Estimates, from a fitted model

Columns: ML-estimated T_m [kelvins]; ML-estimated polycrystalline bulk modulus [gigapascals]; ML-estimated shear modulus G [gigapascals]
CdH2, 452, 28.4, 14.5
Rb$_{3}$YCl$_{6}$, 1045, 15.6, 7.7
Cs₃GdBr₆, 1006, 13.9, 6.3
MgZn2-type YRe$_{2}$, 2680, 208, 63
Bi$_{2}$Co$_{3}$Se$_{2}$, 1002, 71, 30.5
SrSb$_{4}$O$_{7}$, 1128, 33.2, 19.7
V$_{3}$Ag, 1518, 157, 61
Ca$_{3}$Ti$_{7}$Ga$_{2}$S$_{20}$, 1318, 54, 27.0
KRh, 843, 24.5, 9.5
K3C6CoO6, 877, 33.6, 14.1
Pt(TeO3)2, 1046, 62, 34.8
GdAgIBr$_{3}$, 840, 20.8, 9.1
K$_{3}$CeBr$_{8}$Cl$_{2}$, 646, 12.7, 5.8
Cs$_{3}$ScBr$_{6}$, 981, 13.3, 6.8
SnIr$_{2}$S$_{5}$, 1485, 97, 51
AlAu$_{2}$, 1101, 137, 35.8
Sm$_{4}$Lu$_{2}$Se$_{3}$O$_{6}$, 2257, 108, 57
CsSn2I5, 645, 12.0, 7.0
Sm$_{3}$O$_{4}$ (I-43d, no. 220), 2621, 141, 59
V2CoCu2GeO10, 1345, 90, 40.1
TaPt, 2592, 263, 121
CsCeBr$_{4}$, 976, 16.2, 7.7
Ca$_{0.76}$Ba$_{0.24}$F$_{2}$, 1511, 72, 36.4
CaNd$_{3}$Ga$_{3}$O$_{10}$, 1872, 169, 81
Cu$_{2}$TiO$_{4}$, 1539, 110, 52
K$_{0.8}$Na$_{0.2}$NbO$_{3}$, 1547, 140, 74
TaFeAs$_{2}$O$_{9}$, 1329, 67, 41.2
Li3BeBr3Cl2, 674, 19.8, 10.3
AlAs3O9, 1063, 47.1, 35.4
BaMn$_{5}$, 1256, 50, 29.7
Fe$_{3}$As$_{2}$Cl$_{12}$, 523, 15.2, 8.0
Tl2Sb2PAuS8, 736, 22.2, 10.7